# Output of a DFT surrogate for real and hypothetical materials

When the strontium platinum indium germanide SrPt2InGe [P21/m] is calculated with ML-r2SCAN, the reflectance (550 nm) is 59.9 %.

We ran ML-r2SCAN with HSE06 band edges on C_P in Ba12La4As3PO12 [P1] (in the growth that favours it most) (remark: further charges may be stable) and found that its formation energy with Fermi level at valence band top (charge +2) is 1.06 eV.

We ran ML-r2SCAN shifted to the HSE06 gap on the cesium scandium fluoride CsScF4 [Cmcm] and found that its refractive index at 589 nm (along c) is 1.47.

We ran ML-r2SCAN on GdCrO4 [I41/amd] and found that its density is 5.57 g/cm³.

When Li7CoN4 [P42/nmc] is calculated with ML-r2SCAN shifted to the HSE06 gap, the efficiency of an ideal solar cell 0.5 μm thick by direct absorption is 24.2 %.

When BeCd2Te3 [Cc] is calculated with ML-r2SCAN+rVV10, the vibrational free energy (1000 K) is -465 meV/atom.

When ZnMnZrS4 [Imma] is calculated with ML-r2SCAN, the highest phonon frequency is 369 cm-1.

We ran ML-r2SCAN on the niobium magnesium fluoride Nb2MgF8 [P21/c] (at 300 K) and found that its four phonon percent of heat carrying phonons scattering is 12.0.